Cr1 Nb1 O6 Pd1 (space group P-421m) by ML-r2SCAN => formation energy -1.96 eV per atom
melt-quenched amorphous Ta–Ga–Ge–As–Te (22 at.% Ta, 8 at.% Ga, 17 at.% Ge, 10 at.% As and 43 at.% Te) by an ML model of a learned potential => density 5.55 g/cm³
MgPd9Te2 (space group P4/mmm) by ML-r2SCAN => estimated band gap 0.00 eV
Ga3 Zr1 (space group R-3m), (10-17) face by ML-r2SCAN => surface energy 1.10 J/m²